Within an ML model of a dielectric-dependent hybrid+SOC, the β-Al0.5In0.25Ga1.25O3/β-(AlxIn1−x)2O3 (x = 0.75) heterojunction grown on β-In0.25Ga1.75O3(010) (remark: this method failed a lab check) is found to have a valence-band edge of the first layer above that of the second layer of 0.3 eV.
Ba0.5Pb0.5HfO3/Y0.5Bi0.5Sc0.75Lu0.25O3 on Ca0.5Pb0.5HfO3(001) was studied in an ML model of a dielectric-dependent hybrid+SOC (remark: this method failed a lab check), where its valence-band edge of the first layer above that of the second layer equals -0.5 eV.
the KxNa1−xTaO3 (x = 0.5)/Ba0.5Sr0.5Hf0.25Ti0.75O3 heterojunction grown on BaTiO3(001) was studied in an ML model of a dielectric-dependent hybrid+SOC (remark: this method failed a lab check), where its valence-band edge of the first layer above that of the second layer equals -0.2 eV.
β-Ga2O3/β-Al1.5Ga0.5O3 on β-In0.5Ga1.5O3(−201) was studied in an ML model of a dielectric-dependent hybrid+SOC (remark: this method failed a lab check), where its valence-band edge of the first layer above that of the second layer equals 0.3 eV.